Surrogate-model predictions (not first-principles results):

ML-r²SCAN+rVV10 and PBEsol+U run on MnCs2P2Se6 in P2_1/c finished: ε(0) = 8.9